Rough figures, taken from calculations and perturbed at random.

With exchange and correlation described by approximate DFT (r2SCAN), the most negative segregation energy for a solid solution of arsenic in gold at a temperature of 500 K is about -0.5 eV.
Note that the approximate DFT (r2SCAN) most negative segregation energy for Y in an hcp Co matrix (T = 650 K) is -1.4 eV.
Within approximate DFT (r2SCAN), the most negative segregation energy for a solid solution of nitrogen in ruthenium at a temperature of 400 K comes to about -2.1 eV.
With the approximate DFT (r2SCAN) functional, the most negative segregation energy for a solid solution of silicon in gold at a temperature of 750 K works out to about -1.14 eV.
Applied to B in an hcp Co matrix (T = 500 K), approximate DFT (r2SCAN) gives the most negative segregation energy as -1.54 eV.
For a solid solution of gold in iridium at a temperature of 800 K, the most negative segregation energy at the approximate DFT (r2SCAN) level of theory is about -0.68 eV.
If approximate DFT (r2SCAN) is used for a solid solution of zinc in nickel at a temperature of 700 K, the resulting most negative segregation energy is about -0.3 eV.
Result for a solid solution of calcium in tantalum at a temperature of 900 K, approximate DFT (r2SCAN) level, most negative segregation energy: about -1.54 eV.
The table lists the approximate DFT (r2SCAN) most negative segregation energy for Zr in W at 650 K as -0.99 eV.
Here the most negative segregation energy for a solid solution of germanium in platinum at a temperature of 650 K is given by approximate DFT (r2SCAN) as -1.1 eV.
Modelling a solid solution of mercury in ruthenium at a temperature of 600 K with approximate DFT (r2SCAN), one finds that the most negative segregation energy is about -1.17 eV.
The approximate DFT (r2SCAN) functional places the most negative segregation energy for Sb in Ir at 750 K at about -1.3 eV.
Here the most negative segregation energy for a solid solution of sulfur in tungsten at a temperature of 750 K is given by approximate DFT (r2SCAN) as about -3.44 eV.
For the most negative segregation energy of P in hcp Co at 800 K, approximate DFT (r2SCAN) yields -0.4 eV.
